Learned estimates of DFT results for possibly hypothetical materials (not calculations).

We ran ML-r2SCAN meta-GGA on the (10-10) surface of LiFeMnF6 (space group P-31c) and found that its ionization energy is 6.00 eV.
We ran ML-r2SCAN meta-GGA on the (001) facet of CaThO3 (space group Pnma) and found that its ionization energy is 5.38 eV.
We ran ML-r2SCAN meta-GGA on the (101) surface of Hg2PtO4 (space group P4/ncc) and found that its ionization energy is 5.86 eV.
We ran ML-r2SCAN meta-GGA on the (110) facet of Ta2Co2GaAs (space group I-42d) and found that its ionization energy is 4.33 eV.